B₄US₄ (I-42m, tetragonal)
functional: ML-HSE06
predicted Eg: 1.42 eV

Fe₅AlSi₄ (C2/m, monoclinic)
functional: ML-r²SCAN
bulk elastic modulus: 252 GPa

CuGaK₂ (Pccn, orthorhombic)
functional: ML-r²SCAN
orientation-averaged linear expansion coefficient α(300 K): 29.6 ppm/°C

SrBi₂Te₄ (Cmcm, orthorhombic)
functional: ML-r2SCAN+rVV10
hole effective mass mh*: 0.60 m_0

YBi₂TaO₇ (Imma, orthorhombic), (211)-oriented surface
functional: ML-r²SCAN
surface energy γ: 0.76 J/m²

I4/mmm WSi2(001) on I-42d AgAlS2(101)
functional: ML-r2SCAN+rVV10 with HSE06 band edges
remark: this method failed a lab check
Schottky barrier to the conduction band: 1.41 eV

amorphous Ga₇Ge₅S₇₄Se₁₄
functional: ML-r2SCAN+D3
remark: a learned potential made the glass
formation energy: -0.08 eV/atom

LiGa₂TaW₂N₆ (C222₁, orthorhombic), (100)-oriented surface
functional: ML-r²SCAN
IP: 3.85 eV